Machine-learning estimates, not calculations

surrogate r2SCAN+rVV10 gives V$_{3}$B$_{4}$ (001) (Immm)/NbRuSb (110) (F-43m) (remark: this method failed a lab check: work of separation) an ideal work of separation of 3.8 J/m2.
surrogate r2SCAN+rVV10 predicts that P63/mmc Ti3Al(0001) on R-3m Bi2Te2Se(0001) (remark: this method failed a lab check: work of separation) has an ideal work of separation of 1.4 J/m2.
surrogate r2SCAN+rVV10 predicts that NiAl (110) (Pm-3m)/NaRhO$_{2}$ (10-14) (R-3m) (remark: this method failed a lab check: work of separation) has an ideal work of separation of 1.9 J/m2.
surrogate r2SCAN+rVV10 gives Ti$_{3}$InN (110) (Pm-3m)/CuInS$_{2}$ (101) (I-42d) (remark: this method failed a lab check: work of separation) an ideal work of separation of 3.1 J/m2.
surrogate r2SCAN+rVV10 predicts that ScPd$_{3}$ (111) (Pm-3m)/CdF$_{2}$ (110) (Fm-3m) (remark: this method failed a lab check: work of separation) has an ideal work of separation of 1.7 J/m2.
surrogate r2SCAN+rVV10 gives NbN (10-11) (P-6m2)/PdCu$_{3}$ (110) (Pm-3m) an ideal work of separation of 3.7 J/m2.
surrogate r2SCAN+rVV10 predicts that TiC (100) (Fm-3m)/SiS$_{2}$ (110) (Ibam) (remark: this method failed a lab check: work of separation) has an ideal work of separation of 0.3 J/m2.
surrogate r2SCAN+rVV10 gives Ni$_{3}$P (100) (I-4)/MnGa (001) (P4/mmm) an ideal work of separation of 3.8 J/m2.
surrogate r2SCAN+rVV10 gives Ir$_{2}$Si (010) (Pnma)/ZrO$_{2}$ (110) (Pca2$_{1}$) (remark: this method failed a lab check: work of separation) an ideal work of separation of 2.1 J/m2.
surrogate r2SCAN+rVV10 gives CrB (010) (Cmcm)/YSi$_{2}$ (11-20) (P6/mmm) an ideal work of separation of 3.4 J/m2.
surrogate r2SCAN+rVV10 predicts that NaYS$_{2}$ (10-14) (R-3m)/SiS$_{2}$ (010) (Ibam) has an ideal work of separation of 0.3 J/m2.
surrogate r2SCAN+rVV10 gives CuAl (11-2) (C2/m)/CdSe (110) (F-43m) (remark: this method failed a lab check: work of separation) an ideal work of separation of 1.1 J/m2.